Q: What does ML-DFT-r2SCAN give for Na2 Pa1 S6 Sr3 (space group C2/m, no. 12)?
A: The hole effective mass mp* is 44 m0.

Task: estimate the ML-DFT-r2SCAN result for Sr17Hf2Sc14O42 (space group R3m).
Answer: hole effective mass mp* 3.0 m0

Task: estimate the ML-r²SCAN+rVV10 result for C1 Cu1 Nb1 O5 (space group Pnma, no. 62).
Answer: hole effective mass mp* 10 m0

Task: estimate the ML-DFT-r2SCAN result for CAsOF7 (space group P-1).
Answer: hole effective mass mp* 32 m0

Task: estimate the ML-DFT-r2SCAN result for Ag2 Ge1 Hg1 Se6 Te2 (space group P-1, no. 2).
Answer: hole effective mass mp* 1.1 m0

Task: estimate the ML-DFT-r2SCAN result for Mg2 N5 Ta1 W1 (space group Cmc21, no. 36).
Answer: hole effective mass mp* 1.3 m0

Q: What does ML-DFT-r2SCAN give for As3 In5 Se3 (space group Pmm2, no. 25)?
A: The hole effective mass mp* is 0.6 m0.

Q: What does ML-r²SCAN+U give for Gd2 Ni2 O5 (space group P21/c, no. 14)?
A: The hole effective mass mp* is 4 m0.

Task: estimate the ML-DFT-r2SCAN result for F7 Pb2 Rb2 Tl1 (space group I4/mmm, no. 139).
Answer: hole effective mass mp* 0.8 m0

Q: What does ML-DFT-r2SCAN give for Cd3 F6 Ge1 Se2 (space group C2/m, no. 12)?
A: The hole effective mass mp* is 2.0 m0.

Task: estimate the ML-DFT-r2SCAN result for Ca4 O8 Rh1 Ta1 (space group Cmmm, no. 65).
Answer: hole effective mass mp* 2.4 m0

Q: What does ML-r²SCAN+rVV10 give for Cl6 Fe1 Tl4 (space group Cmcm, no. 63)?
A: The hole effective mass mp* is 10 m0.

Task: estimate the ML-r²SCAN+rVV10 result for K1 Mn1 Sc1 Te3 (space group Cmcm, no. 63).
Answer: hole effective mass mp* 0.8 m0

Q: What does ML-r²SCAN+U give for RaV2(P2O7)2 (space group P-1)?
A: The hole effective mass mp* is 11 m0.

Q: What does ML-DFT-r2SCAN give for Cd1 O7 Sc2 Sm2 (space group P42/mnm, no. 136)?
A: The hole effective mass mp* is 2.1 m0.

Q: What does ML-r²SCAN+rVV10, averaged at 300 K give for ordered ZnSe0.5S0.5 (space group P-4m2, no. 115)?
A: The mean hole effective mass mh* is 0.7 m0.

Task: estimate the ML-DFT-r2SCAN result for Cd1 F1 K1 Lu2 O6 Zn2 (space group P-31c, no. 163).
Answer: hole effective mass mp* 2.4 m0

Q: What does ML-r²SCAN+rVV10 give for H14 Li1 N16 O6 (space group P21/c, no. 14)?
A: The hole effective mass mp* is 15 m0.

Q: What does ML-r²SCAN+rVV10 give for Cl4 Rb1 Ti1 (space group C2/c, no. 15)?
A: The hole effective mass mp* is 13 m0.

Task: estimate the ML-DFT-r2SCAN result for Sc3RhS6 (space group R-3).
Answer: hole effective mass mp* 1.1 m0

Q: What does ML-r²SCAN+U give for Eu1 Fe1 O6 Te1 (space group I4/mmm, no. 139)?
A: The hole effective mass mp* is 4 m0.

Task: estimate the ML-r²SCAN+rVV10 result for BiSc3O6 (space group Cmcm).
Answer: hole effective mass mp* 1.8 m0

Q: What does ML-DFT-r2SCAN give for KNaTlF5 (space group C2/c)?
A: The hole effective mass mp* is 10 m0.

Task: estimate the ML-DFT-r2SCAN result for lithium hexafluorostannate (space group P42/mnm, no. 136).
Answer: hole effective mass mp* 4 m0